Output of a DFT surrogate for known or invented materials (not first-principles results).

[ML-r²SCAN+rVV10] I4/mmm Sr3Ti2O7(001) on I4/mmm SnF4(001) (remark: this method failed a lab check): work of separation per unit area = 0.49 J/m^2